## NbRu(110)/GaSe(0001) [P6$_3$/mmc]
ML-r2SCAN+rVV10 with HSE06 band edges results
remark: this method failed a lab check
electron injection barrier: 0.82 eV

## tetragonal AuAgO$_2$ (space group P4$_2$/nnm, no. 134)
ML-HSE06 results
estimated VBM–CBM gap: 1.46 eV

## 1L-Sb$_2$Te$_3$/Bi(0001)
ML-r2SCAN+rVV10 with HSE06 band edges results
remark: this method failed a lab check
electron injection barrier: -0.25 eV

## triclinic LiN$_{15}$ (space group P$\bar{1}$, no. 2), Vac$_\text{Li}$
ML-r2SCAN+rVV10 with HSE06 band edges results
remark: further charges may be stable
ε(0/−1) − E$_v$: 1.79 eV

## Ca(111) on NaTaO3(001) (orthorhombic perovskite structure)
ML-r2SCAN+rVV10 with HSE06 band edges results
electron injection barrier: -0.14 eV

## Rh2VIn (space group P4/mmm), (103) surface
ML-r2SCAN results
work function Φ: 4.45 eV

## orthorhombic Ir$_3$Mn$_2$Ti (space group Cmmm, no. 65), Vac$_\text{Ir}^{×}$, Ir-rich
ML-r2SCAN results
E$_f$: 2.30 eV

## ScSe2 (space group C2/m)
ML-r2SCAN results
r2SCAN-BTE orientationally averaged lattice thermal conductivity at 300 K in the isotopically pure limit: 5.2 W/mK

## tetragonal GaRhNiMn (space group I$\bar{4}$m2, no. 119)
ML-r2SCAN results
shear elastic modulus: 78 GPa

## TiAl(101) coating on Si-terminated caesium chloride-structured RuSi(111)
ML-r2SCAN+rVV10 results
remark: this method failed a lab check
separation work: 3.46 J/m^2

## Pt3Ag3In2 (space group Pmmm)
ML-r2SCAN results
estimated VBM–CBM gap: 0.00 eV

## TiGa$_3$(101)/Bi$_2$Te$_3$(0001)
ML-r2SCAN+rVV10 with HSE06 band edges results
remark: this method failed a lab check
electron injection barrier: -0.65 eV